ML-r2SCAN gives Tl2BaO4 [I4/m] an effective mass of a hole (m*_h) of 2.81 m_0.
ML-r2SCAN gives DySbTe3 [P2/m] an effective mass of a hole (m*_h) of 0.51 m_0.
ML-r2SCAN+rVV10 predicts that C28H18Cl6 [Amm2] has an effective mass of a hole (m*_h) of 4.7 m_0.
ML-r2SCAN+U predicts that Na2CoF5 [C2/c] has an effective mass of a hole (m*_h) of 27.6 m_0.
ML-r2SCAN predicts that Sr2TaN3 [Cmc21] has an effective mass of a hole (m*_h) of 2.74 m_0.
ML-r2SCAN predicts that Ag32AsO16N15S8 [P-1] has an effective mass of a hole (m*_h) of 2.76 m_0.
ML-r2SCAN predicts that LaCeH2Se2 [P-6m2] has an effective mass of a hole (m*_h) of 11.0 m_0.
ML-r2SCAN predicts that Rh2W3O12 [Cmm2] has an effective mass of a hole (m*_h) of 2.75 m_0.
ML-r2SCAN+rVV10 predicts that C10H6O2N2F6 [P-1] has an effective mass of a hole (m*_h) of 7.2 m_0.
ML-r2SCAN+rVV10 gives Ge3H7N11O2 [Cc] an effective mass of a hole (m*_h) of 9.1 m_0.
ML-r2SCAN+rVV10 gives TlTcH2Cl8 [C2/m] an effective mass of a hole (m*_h) of 2.12 m_0.
ML-r2SCAN+U+rVV10 predicts that Tl2PbMnCl6 [Fm-3m] has an effective mass of a hole (m*_h) of 1.20 m_0.
ML-r2SCAN+rVV10 predicts that Li3Sr3AlP4 [P63mc] has an effective mass of a hole (m*_h) of 0.64 m_0.
ML-r2SCAN predicts that RbNdCr2O8 [Pbcn] has an effective mass of a hole (m*_h) of 6.6 m_0.
ML-r2SCAN predicts that Ba6GeTi5O18 [P3m1] has an effective mass of a hole (m*_h) of 3.6 m_0.
ML-r2SCAN gives Li3SbO3 [I-43m] an effective mass of a hole (m*_h) of 5.6 m_0.
ML-r2SCAN+rVV10 gives K3Y3HfSe8 [R-3m] an effective mass of a hole (m*_h) of 0.70 m_0.
ML-r2SCAN gives ordered HfGe0.5Si0.5O4 [I-4] an effective mass of a hole (m*_h) of 3.8 m_0.
ML-r2SCAN+rVV10 predicts that RbGaTe2 [C2/m] has an effective mass of a hole (m*_h) of 0.83 m_0.
ML-r2SCAN gives CaUW4O16 [P2/c] an effective mass of a hole (m*_h) of 5.2 m_0.
ML-r2SCAN predicts that MgGeIrO6 [P-31c] has an effective mass of a hole (m*_h) of 2.90 m_0.
ML-r2SCAN gives MgGa2TiO6 [R3] an effective mass of a hole (m*_h) of 3.24 m_0.
ML-r2SCAN+U gives CaMn2(P2O7)2 [P1] an effective mass of a hole (m*_h) of 5.3 m_0.
ML-r2SCAN+rVV10 gives Ga2AlSe2S2 [R-3m] an effective mass of a hole (m*_h) of 1.22 m_0.
ML-r2SCAN+rVV10 predicts that TiSi2Se6 [C2/c] has an effective mass of a hole (m*_h) of 0.96 m_0.
ML-r2SCAN+rVV10 gives Rb2LiCdBrCl4 [R-3m] an effective mass of a hole (m*_h) of 2.72 m_0.
ML-r2SCAN gives Sr4La4ScHO11 [P-1] an effective mass of a hole (m*_h) of 4.9 m_0.
ML-r2SCAN+rVV10 gives La3YSe6 [Pnnm] an effective mass of a hole (m*_h) of 0.66 m_0.
ML-r2SCAN+U+rVV10 gives InSnVCl6 [P312] an effective mass of a hole (m*_h) of 1.18 m_0.
ML-r2SCAN+U predicts that TlPbCuSiO4 [P-1] has an effective mass of a hole (m*_h) of 4.4 m_0.
ML-r2SCAN+rVV10 gives SrSn4Te5 [Immm] an effective mass of a hole (m*_h) of 0.120 m_0.
ML-r2SCAN gives Ba2IrNbO6 [P21/m] an effective mass of a hole (m*_h) of 2.20 m_0.